## Gd2Ta5Mo6Pd2C [R-3m, No. 166]
ML-DFT (r2SCAN) results
interband ε2 (1.25 eV): 39.9

## LaCo4Ge4 [Cmm2]
ML-DFT (r2SCAN) results
interband ε2 (1.25 eV): 25.3

## V5Sb4 [P63/mcm, No. 193]
ML-DFT (r2SCAN) results
interband ε2 (1.25 eV): 22.7

## Mo6O7 [R-3m, No. 166]
ML-DFT (r2SCAN) results
interband ε2 (1.25 eV): 15.7

## ErSi2 [Cmcm]
ML-DFT (r2SCAN) results
interband ε2 (1.25 eV): 20.2

## La2LuNi2Ge2C4 [I4mm, No. 107]
ML-DFT (r2SCAN) results
interband ε2 (1.25 eV): 18.2

## CoRh2In2 [P4/mbm, No. 127]
ML-DFT (r2SCAN) results
interband ε2 (1.25 eV): 28.7

## Ca2ZrAl3BiPd3 [C2/m]
ML-DFT (r2SCAN) results
interband ε2 (1.25 eV): 24.7

## BaPt5InP2 [P4/mmm, No. 123]
ML-DFT (r2SCAN) results
interband ε2 (1.25 eV): 29.3

## Ti9Nb5Co6Sn10 [Cm, No. 8]
ML-DFT (r2SCAN) results
interband ε2 (1.25 eV): 22.5

## Tm2Fe3Co3Ge4 [Immm, No. 71]
ML-DFT (r2SCAN) results
interband ε2 (1.25 eV): 28.5

## Fe2Cr6B [Fm-3m, No. 225]
ML-DFT (r2SCAN) results
interband ε2 (1.25 eV): 42.1

## La3AuC [P-3m1, No. 164]
ML-DFT (r2SCAN) results
interband ε2 (1.25 eV): 19.3

## NiTiCo2 [Fm-3m]
ML-DFT (r2SCAN) results
interband ε2 (1.25 eV): 28.2

## Ti2Ir3Pd3 [Pmmm, No. 47]
ML-DFT (r2SCAN) results
interband ε2 (1.25 eV): 35.8

## Ca2PdAl [R3m, No. 160]
ML-r²SCAN+rVV10 results
interband ε2 (1.25 eV): 10.7

## ScTaB4 [Immm, No. 71]
ML-DFT (r2SCAN) results
interband ε2 (1.25 eV): 29.4

## Sr3Ta3Ag2Sn7Pd8 [Cmmm, No. 65]
ML-DFT (r2SCAN) results
interband ε2 (1.25 eV): 23.9

## Ba4Pd3Ga [Pmm2, No. 25]
ML-DFT (r2SCAN) results
interband ε2 (1.25 eV): 17.2

## Tb6Mg24Co2Sn [P4/mmm, No. 123]
ML-DFT (r2SCAN) results
interband ε2 (1.25 eV): 34.9

## WGa26As27 [F-43m, No. 216]
ML-DFT (r2SCAN) results
interband ε2 (1.25 eV): 1.77

## CaPt2Ga7 [I4/mmm, No. 139]
ML-DFT (r2SCAN) results
interband ε2 (1.25 eV): 30.6

## ScZr4N2S [P-6m2, No. 187]
ML-DFT (r2SCAN) results
interband ε2 (1.25 eV): 25.6

## Y20Ho3Cu6PtAu2 [P63/mmc, No. 194]
ML-DFT (r2SCAN) results
interband ε2 (1.25 eV): 29.7